Machine-learning estimates, not calculations

{"formula": "wurtzite AlN", "case": "Crᵢ-Fe_Al pair", "xc": "ML-estimated DFT-HSE06", "pair binding energy (EF at midgap, energy cost of separating the pair) [eV]": 0.96}
{"formula": "hexagonal SiC", "sg": "#186", "case": "Fe hopping between interstitial positions, 4H, 1+ charge state", "xc": "ML-DFT-r2SCAN", "migration barrier [eV]": 2.35}
{"formula": "monoclinic ZrO₂", "case": "Fᵢ-Te_O pair", "xc": "ML-DFT-HSE06", "remark": "shallow levels aren't counted", "charge-state transition level (+3/+1) referenced to the VBM [eV]": 1.41}
{"formula": "zinc-blende GaSb", "case": "V_Sb-Nb_Ga pair", "xc": "surrogate DFT-HSE06", "remark": "shallow levels aren't counted", "charge-state transition level (+1/-1) referenced to the VBM [eV]": 0.3}
{"formula": "cubic GaP", "case": "Hᵢ-Se_P pair", "xc": "surrogate DFT-HSE06", "pair binding energy ((Se_P-Hᵢ)⁰ formed from Se_P⁺¹ + Hᵢ⁻¹, energy cost of separating the pair) [eV]": 0.8}
{"formula": "α-Al₂O₃", "sg": "#167", "case": "Hᵢ-Cu_Al pair", "xc": "ML-DFT-HSE06", "pair binding energy ((Cu_Al-Hᵢ)⁰ formed from Cu_Al⁻¹ + Hᵢ⁺¹, energy cost of separating the pair) [eV]": 1.19}
{"formula": "wurtzite GaN", "sg": "P63mc", "case": "Se on N's site next to interstitial Be", "xc": "estimated DFT-HSE06", "pair binding energy (EF at the CBM, energy cost of separating the pair) [eV]": -0.3}
{"formula": "HfO2", "sg": "Pca21", "case": "Na on Hf's site next to interstitial Li", "xc": "surrogate DFT-HSE06", "pair binding energy ((Na_Hf-Liᵢ)⁺² formed from Na_Hf⁺¹ + Liᵢ⁺¹, energy cost of separating the pair) [eV]": 0.35}
{"formula": "cubic In₂O₃", "case": "La_In-Ag_In pair", "xc": "ML-DFT-HSE06", "pair binding energy ((Ag_In-La_In)⁻² formed from Ag_In⁻² + La_In⁰, energy cost of separating the pair) [eV]": 0.13}
{"formula": "rutile SnO₂", "case": "Ca_Sn-B_Sn pair", "xc": "ML-predicted DFT-HSE06", "remark": "shallow levels aren't counted", "charge-state transition level (-1/-2) under the CBM [eV]": 1.19}
{"formula": "diamond cubic Si", "sg": "#227", "case": "Re_Si-Mo_Si pair", "xc": "surrogate DFT-HSE06", "remark": "shallow levels aren't counted", "charge-state transition level (+2/+1) under the CBM [eV]": 0.64}
{"formula": "cubic Y₂O₃", "case": "Fᵢ-Cd_Y pair", "xc": "ML-estimated DFT-HSE06", "remark": "shallow levels aren't counted", "charge-state transition level (-1/-2) referenced to the VBM [eV]": 1.68}
{"formula": "ZB GaAs", "case": "V_Ga-Ba_Ga pair", "xc": "ML-predicted DFT-HSE06", "remark": "shallow levels aren't counted", "charge-state transition level (-2/-3) referenced to the VBM [eV]": 1.05}
{"formula": "cubic Sc₂O₃", "case": "Niᵢ-V_O pair", "xc": "ML-estimated DFT-HSE06", "pair binding energy ((V_O-Niᵢ)⁻¹ formed from V_O⁻¹ + Niᵢ⁰, energy cost of separating the pair) [eV]": 1.23}
{"formula": "quartz (SiO₂)", "sg": "#154", "case": "Fᵢ-Cuᵢ pair", "xc": "estimated DFT-HSE06", "pair binding energy ((Cuᵢ-Fᵢ)⁻² formed from Cuᵢ⁻¹ + Fᵢ⁻¹, energy cost of separating the pair) [eV]": -0.33}
{"formula": "cubic diamond (C)", "case": "Niᵢ-Mnᵢ pair", "xc": "estimated DFT-HSE06", "pair binding energy ((Mnᵢ-Niᵢ)⁺¹ formed from Mnᵢ⁺¹ + Niᵢ⁰, energy cost of separating the pair) [eV]": 1.86}
{"formula": "monoclinic InGaZnO₄", "sg": "#10", "case": "Mnᵢ-Fe_In pair, modeled as an ordered alloy", "xc": "ML-estimated DFT-HSE06", "pair binding energy ((Fe_In-Mnᵢ)⁺² formed from Fe_In⁰ + Mnᵢ⁺², energy cost of separating the pair) [eV]": 0.78}
{"formula": "h-BN", "case": "Hᵢ-Ga_N pair", "xc": "surrogate DFT-HSE06", "remark": "shallow levels aren't counted", "charge-state transition level (0/-1) referenced to the VBM [eV]": 3.12}
{"formula": "monoclinic HfZrO₄", "sg": "#7", "case": "In_Hf-Cd_Hf pair, modeled as an ordered alloy", "xc": "ML-predicted DFT-HSE06", "remark": "shallow levels aren't counted", "charge-state transition level (-1/-3) referenced to the VBM [eV]": 1.36}
{"formula": "cubic Ge", "sg": "#227", "case": "migration of the W_Ge–V_Ge pair, diamond-cubic, neutral charge state", "xc": "ML-predicted DFT-HSE06", "migration barrier [eV]": 1.79}
{"formula": "β-Si₃N₄", "case": "Zr_Si-Ca_Si pair", "xc": "ML-predicted DFT-HSE06", "pair binding energy (EF at the CBM, energy cost of separating the pair) [eV]": -1.79}
{"formula": "argutite (GeO₂)", "case": "Be_Ge-Al_Ge pair", "xc": "ML-predicted DFT-HSE06", "remark": "shallow levels aren't counted", "charge-state transition level (0/-1) under the CBM [eV]": 3.05}
{"formula": "tetragonal HfSiO₄", "sg": "#141", "case": "Ru hopping between interstitial positions, zircon-type, 3+ charge state", "xc": "ML-DFT-HSE06", "migration barrier [eV]": 1.51}
{"formula": "SiGe", "sg": "F-43m", "case": "Re migration by the interstitial mechanism, ordered zinc-blende, charge +1", "xc": "ML-predicted DFT-HSE06", "migration barrier [eV]": 1.49}